Properties predicted by machine learning for known or invented materials (not simulated directly):

In0.625Ga0.375P/In0.25Ga0.75As0.5P0.5 on GaAs(001) by ML-HSE06 + SOC (remark: this method failed a lab check) -> valence band offset of In0.625Ga0.375P with respect to In0.25Ga0.75As0.5P0.5 -0.22 eV
Al0.9375Ga0.0625As0.875P0.125/Hg0.1875Zn0.4375Mg0.375Se interface on a (001) GaAs substrate by ML-HSE06 + SOC (remark: this method failed a lab check) -> valence band offset of Al0.9375Ga0.0625As0.875P0.125 with respect to Hg0.1875Zn0.4375Mg0.375Se 0.46 eV